Neural-network predictions for possibly hypothetical materials (not calculations)

amorphous Te50Ti36La14 oxide was studied in ML-r2SCAN meta-GGA (remark: a learned potential made the glass), where its formation energy E_f equals -2.2 eV/atom.
non-crystalline Ge0.1Si0.06As0.27Se0.57 was studied in ML-r²SCAN+D3 (remark: a learned potential made the glass), where its formation energy E_f equals -0.1 eV/atom.
Se-Ge-Ga-S glass (27 at.% Ge, 11 at.% Ga and 5 at.% S, balance Se) was studied in ML-r²SCAN+D3 (remark: a learned potential made the glass), where its formation energy E_f equals -0.3 eV/atom.
amorphous Bi31Ga6Si3Se60 was studied in ML-r²SCAN+D3 (remark: a learned potential made the glass), where its formation energy E_f equals -0.4 eV/atom.
non-crystalline Y0.55Al0.34Si0.11O1.555 was studied in ML-r2SCAN meta-GGA (remark: a learned potential made the glass), where its formation energy E_f equals -3.5 eV/atom.
Within ML-r2SCAN meta-GGA, non-crystalline MgSiOxNy (Mg:Si = 55:45, O:N = 93:7) (remark: a learned potential made the glass) is found to have a formation energy E_f of -2.8 eV/atom.
Within ML-r2SCAN meta-GGA, non-crystalline Sr0.42Al0.41Si0.17O1.375 (remark: a learned potential made the glass) is found to have a formation energy E_f of -3.2 eV/atom.
non-crystalline Si0.18As0.07Sb0.45Te0.3 was studied in ML-r²SCAN+D3 (remark: a learned potential made the glass), where its formation energy E_f equals 0.1 eV/atom.
non-crystalline Ge0.59Y0.41O1.795 was studied in ML-r2SCAN meta-GGA (remark: a learned potential made the glass), where its formation energy E_f equals -2.7 eV/atom.
non-crystalline SiMgOxNy (Si:Mg = 72:28, O:N = 76:24) was studied in ML-r2SCAN meta-GGA (remark: a learned potential made the glass), where its formation energy E_f equals -2.4 eV/atom.
amorphous Si95Pd5 oxynitride with 37% N was studied in ML-r2SCAN meta-GGA (remark: a learned potential made the glass), where its formation energy E_f equals -2.1 eV/atom.
Within ML-r²SCAN+D3, non-crystalline Si0.18As0.21Sb0.12Se0.49 (remark: a learned potential made the glass) is found to have a formation energy E_f of -0.2 eV/atom.